Values estimated by a neural network for possibly hypothetical materials

We ran ML-r²SCAN on MgZnSi2As4 (space group I-4) (remark: without LO-TO splitting) and found that its highest phonon wavenumber at q = 0 (without LO–TO splitting) is 398 1/cm.

When SnV$_{2}$F$_{8}$ (space group F222, orthorhombic) is calculated with ML-r²SCAN+U (remark: without LO-TO splitting), the highest phonon wavenumber at q = 0 (without LO–TO splitting) is 561 1/cm.

When KBrO3 (space group P213) is calculated with ML-r²SCAN (remark: without LO-TO splitting), the highest phonon wavenumber at q = 0 (without LO–TO splitting) is 826 1/cm.

When Zn$_{3}$NiP$_{4}$Au$_{4}$S$_{16}$ (space group R$\bar{3}$m, rhombohedral) is calculated with ML-r²SCAN+rVV10 (remark: without LO-TO splitting), the highest phonon wavenumber at q = 0 (without LO–TO splitting) is 584 1/cm.

When Zr$_{3}$InFe$_{2}$O$_{9}$ (space group P2$_{1}$, monoclinic) is calculated with ML-r²SCAN (remark: without LO-TO splitting), the highest phonon wavenumber at q = 0 (without LO–TO splitting) is 700 1/cm.

When C28H28O2P2 (space group P21) is calculated with ML-r²SCAN (remark: without LO-TO splitting), the highest phonon wavenumber at q = 0 (without LO–TO splitting) is 3214 1/cm.

We ran ML-r²SCAN+rVV10 on TlSrAsS$_{4}$ (space group P2$_{1}$/m, monoclinic) (remark: without LO-TO splitting) and found that its highest phonon wavenumber at q = 0 (without LO–TO splitting) is 427 1/cm.

When CdGe$_{2}$Te$_{2}$ (space group P2$_{1}$/m, monoclinic) is calculated with ML-r²SCAN+rVV10 (remark: without LO-TO splitting), the highest phonon wavenumber at q = 0 (without LO–TO splitting) is 215 1/cm.

We ran ML-r²SCAN+rVV10 on K3Bi3TiS8 (space group R-3m) (remark: without LO-TO splitting) and found that its highest phonon wavenumber at q = 0 (without LO–TO splitting) is 303 1/cm.

We ran ML-r²SCAN on PbGaO(BO$_{3}$) (space group Ccc2, orthorhombic) (remark: without LO-TO splitting) and found that its highest phonon wavenumber at q = 0 (without LO–TO splitting) is 1330 1/cm.

We ran ML-r²SCAN on MnScAlS4 (space group Imma) (remark: without LO-TO splitting) and found that its highest phonon wavenumber at q = 0 (without LO–TO splitting) is 421 1/cm.

We ran ML-r²SCAN on V$_{3}$W(PO$_{4}$)$_{6}$ (space group P1, triclinic) (remark: without LO-TO splitting) and found that its highest phonon wavenumber at q = 0 (without LO–TO splitting) is 1240 1/cm.

When Mn$_{3}$Ga$_{2}$O$_{8}$ (space group C2/m, monoclinic) is calculated with ML-r²SCAN+U (remark: without LO-TO splitting), the highest phonon wavenumber at q = 0 (without LO–TO splitting) is 743 1/cm.

We ran ML-r²SCAN+rVV10 on ZnBe4Te5 (space group I-4m2) (remark: without LO-TO splitting) and found that its highest phonon wavenumber at q = 0 (without LO–TO splitting) is 533 1/cm.

When ordered Mg$_{1.5}$Cd$_{0.5}$Si$_{0.75}$Ge$_{0.25}$Se$_{4}$ (space group I$\bar{4}$, tetragonal) is calculated with ML-r²SCAN+rVV10 (remark: without LO-TO splitting), the highest phonon wavenumber at q = 0 (without LO–TO splitting) is 426 1/cm.

We ran ML-r²SCANh on Nd$_{7}$Nb$_{8}$GaO$_{32}$ (space group C2/c, monoclinic) (remark: without LO-TO splitting) and found that its highest phonon wavenumber at q = 0 (without LO–TO splitting) is 860 1/cm.

When MnHfSnO$_{6}$ (space group P4$_{2}$nm, tetragonal) is calculated with ML-r²SCAN+U (remark: without LO-TO splitting), the highest phonon wavenumber at q = 0 (without LO–TO splitting) is 789 1/cm.

When Ba$_{2}$Pt(PO$_{4}$)$_{2}$ (space group C2/m, monoclinic) is calculated with ML-r²SCAN (remark: without LO-TO splitting), the highest phonon wavenumber at q = 0 (without LO–TO splitting) is 1152 1/cm.

When LaAuO (space group R$\bar{3}$m, rhombohedral) is calculated with ML-r²SCAN (remark: without LO-TO splitting), the highest phonon wavenumber at q = 0 (without LO–TO splitting) is 366 1/cm.

We ran ML-r²SCAN+rVV10 on RhTeI (space group I$\bar{4}$c2, tetragonal) (remark: without LO-TO splitting) and found that its highest phonon wavenumber at q = 0 (without LO–TO splitting) is 219 1/cm.

We ran ML-r²SCAN+rVV10 on (NO)F·3HF (space group R3) (remark: without LO-TO splitting) and found that its highest phonon wavenumber at q = 0 (without LO–TO splitting) is 3775 1/cm.

We ran ML-r²SCAN on La$_{3}$YTe$_{2}$N$_{2}$ (space group Cmmm, orthorhombic) (remark: without LO-TO splitting) and found that its highest phonon wavenumber at q = 0 (without LO–TO splitting) is 447 1/cm.

When AgBiMn2H8 (space group I422) is calculated with ML-r²SCAN (remark: without LO-TO splitting), the highest phonon wavenumber at q = 0 (without LO–TO splitting) is 1803 1/cm.

We ran ML-r²SCAN on La$_{2}$O$_{2}$S (space group P$\bar{3}$m1, trigonal) (remark: without LO-TO splitting) and found that its highest phonon wavenumber at q = 0 (without LO–TO splitting) is 409 1/cm.

We ran ML-r²SCAN on M-type YbTaO$_{4}$ (remark: without LO-TO splitting) and found that its highest phonon wavenumber at q = 0 (without LO–TO splitting) is 800 1/cm.

When YInWO$_{6}$ (space group P$\bar{3}$1c, trigonal) is calculated with ML-r²SCAN (remark: without LO-TO splitting), the highest phonon wavenumber at q = 0 (without LO–TO splitting) is 795 1/cm.

We ran ML-r²SCAN+rVV10 on Cu$_{2}$MgGeTe$_{3}$S (space group P$\bar{1}$, triclinic) (remark: without LO-TO splitting) and found that its highest phonon wavenumber at q = 0 (without LO–TO splitting) is 343 1/cm.

We ran ML-r²SCAN+rVV10 on CdBeS$_{2}$ (space group Pmc2$_{1}$, orthorhombic) (remark: without LO-TO splitting) and found that its highest phonon wavenumber at q = 0 (without LO–TO splitting) is 563 1/cm.

When Tb$_{3}$Ho$_{4}$Nb$_{3}$O$_{18}$ (space group Pc, monoclinic) is calculated with ML-r²SCAN (remark: without LO-TO splitting), the highest phonon wavenumber at q = 0 (without LO–TO splitting) is 811 1/cm.

We ran ML-HSE06 on BaMoNF$_{5}$ (space group P2$_{1}$, monoclinic) (remark: without LO-TO splitting) and found that its highest phonon wavenumber at q = 0 (without LO–TO splitting) is 1189 1/cm.

We ran ML-r²SCAN+rVV10 on HgBeSe$_{2}$ (space group I$\bar{4}$2d, tetragonal) (remark: without LO-TO splitting) and found that its highest phonon wavenumber at q = 0 (without LO–TO splitting) is 495 1/cm.

When Ce$_{2}$Pr$_{3}$Y$_{15}$O$_{35}$ (space group P$\bar{1}$, triclinic) is calculated with ML-r²SCAN (remark: without LO-TO splitting), the highest phonon wavenumber at q = 0 (without LO–TO splitting) is 758 1/cm.